Estimated by a model fitted to DFT

When a MgTe (10-10) (P6_3mc)/Tm2O2S (01-11) (P-3m1) junction is calculated with ML-estimated r2SCAN+rVV10, the ideal work of separation (W_sep) is 0.6 J/m2.

When Fm-3m Cs2TeCl6(110) on Pnma YAlO3(001) is calculated with ML-estimated r2SCAN+rVV10, the ideal work of separation (W_sep) is 0.4 J/m2.

We ran ML-estimated r2SCAN+rVV10 on Fm-3m CaF2(111) on R-3m Th3N4(0001) and found that its ideal work of separation (W_sep) is 1.4 J/m2.

When a WB2 (0001) (P6_3/mmc)/MgPd (111) (Pm-3m) junction is calculated with ML-estimated r2SCAN+rVV10, the ideal work of separation (W_sep) is 3.4 J/m2.

We ran ML-estimated r2SCAN+rVV10 on a Sn (100) (I4_1/amd)/Pt5Se4 (001) (P2_1/c) junction and found that its ideal work of separation (W_sep) is 1.2 J/m2.

When a Sr2Nb5O9 (001) (P4/mmm)/PdTe (0001) (P6_3/mmc) junction is calculated with ML-estimated r2SCAN+rVV10, the ideal work of separation (W_sep) is 1.2 J/m2.

When Sc (0001)/orthorhombic perovskite-structured YAlO3 (010) is calculated with ML-estimated r2SCAN+rVV10 (remark: this method failed a lab check: a work of adhesion's change between two substrates), the separation work is 3.6 J/m2.

We ran ML-estimated r2SCAN+rVV10 on a Co2FeAl (100) (Fm-3m)/Cu2CdSnTe4 (001) (I-42m) junction (remark: this method failed a lab check: work of separation) and found that its ideal work of separation (W_sep) is 2.3 J/m2.

We ran ML-estimated r2SCAN+rVV10 on a CuAl2 (211) (I4/mcm)/K2Te (110) (Fm-3m) junction (remark: this method failed a lab check: work of separation) and found that its ideal work of separation (W_sep) is 0.6 J/m2.

We ran ML-estimated r2SCAN+rVV10 on Im-3m Nb(111) on R-3m Bi(01-15) and found that its ideal work of separation (W_sep) is 2.6 J/m2.

We ran ML-estimated r2SCAN+rVV10 on a LiGa (111) (Fd-3m)/V2AlC (0001) (P6_3/mmc) junction and found that its ideal work of separation (W_sep) is 2.9 J/m2.

When a MnPd (001) (P4/mmm)/Ir (110) (Fm-3m) junction is calculated with ML-estimated r2SCAN+rVV10, the ideal work of separation (W_sep) is 5.2 J/m2.

When Ni (001)/V-ended aluminium diboride-structured VB2 (0001) is calculated with ML-estimated r2SCAN+rVV10 (remark: this method has passed no lab check, and failed one on pairs that react), the separation work is 5.7 J/m2.

We ran ML-estimated r2SCAN+rVV10 on a Ta4AlC3 (0001) (P6_3/mmc)/Mo3Ge (100) (Pm-3n) junction and found that its ideal work of separation (W_sep) is 4.4 J/m2.

We ran ML-estimated r2SCAN+rVV10 on Ca (001)/Co2Si-structured Ni2Si (210) (remark: this method has passed no lab check, and failed one on pairs that react) and found that its separation work is 2.3 J/m2.

When an YbIn (100) (Pm-3m)/LaNi2 (111) (Fd-3m) junction is calculated with ML-estimated r2SCAN+rVV10, the ideal work of separation (W_sep) is 2.4 J/m2.